Machine-learning estimates, not calculations

Fd-3m Ge(110) with a Fm-3m Ag(100) overlayer; ML-r2SCAN+rVV10 (remark: this method failed a lab check: work of separation); W_sep: 1.75 J m-2